- cubic Ir1 Mg1 Y4 [F4̄3m, #216]: ML-r2SCAN cohesion energy calculated with SO coupling 4.56 eV/atom
- orthorhombic B4 Rh5 Sr2 [Fmmm, #69]: ML-r2SCAN (remark: probably metallic, and in good metals electrons carry most of the heat) minimum lattice thermal conductivity 1.21 W/m·K
- orthorhombic Os1 P1 Re1 Si2 [Pbcn, #60]: ML-r2SCAN θD (from mean phonon frequency) 533 K
- orthorhombic Cs1 Mg1 Sc1 Te3 [Cmcm, #63]: ML-r²SCAN+rVV10 hole DOS mass mdh 0.94 m_0